Surrogate-model predictions

We ran surrogate r²SCAN+rVV10 on TaAs₂ (20-1) deposited on LuS (100) and found that its work of separation is 2.03 J/m^2. When Hf₅Ge₃ (10-11) deposited on BaTe₃ (101) is calculated with surrogate r²SCAN+rVV10 (remark: this method failed a lab check: work of separation), the work of separation is 2.36 J/m^2. When Pm-3m TmMg(110) on I-42d SiO2(110) is calculated with surrogate r²SCAN+rVV10 (remark: this method failed a lab check: work of separation), the work of separation is 2.81 J/m^2. When NbIr (100) deposited on Ge (100) is calculated with surrogate r²SCAN+rVV10 (remark: this method failed a lab check: work of separation), the work of separation is 3.34 J/m^2. When R-3m Bi2Se3(0001) on Ia-3 Y2O3(110) is calculated with surrogate r²SCAN+rVV10, the work of separation is 0.45 J/m^2. When the Re (0001)/Si-terminated A15-type V₃Si (111) interface is calculated with surrogate r²SCAN+rVV10 (remark: this method has passed no lab check, and failed one on pairs that react), the work of separation is 4.91 J/m^2. We ran surrogate r²SCAN+rVV10 on Fm-3m Pt(100) on I41/amd TiO2(101) (remark: this method failed a lab check: work of separation) and found that its work of separation is 1.02 J/m^2. When Hf (0001) deposited on Ru (10-11) is calculated with surrogate r²SCAN+rVV10, the work of separation is 5.67 J/m^2. We ran surrogate r²SCAN+rVV10 on P-3m1 TiS2(0001) on P63mc ZnO(11-20) and found that its work of separation is 0.45 J/m^2. When P4/nmm Bi2OS2(001) on Fm-3m Li2O(111) is calculated with surrogate r²SCAN+rVV10, the work of separation is 0.32 J/m^2. We ran surrogate r²SCAN+rVV10 on Ir₃Ge₇ (100) deposited on Rb₂Te (110) (remark: this method failed a lab check: work of separation) and found that its work of separation is 0.76 J/m^2. We ran surrogate r²SCAN+rVV10 on P42/mnm TiO2(100) on P4/nmm BaHCl(001) and found that its work of separation is 0.62 J/m^2.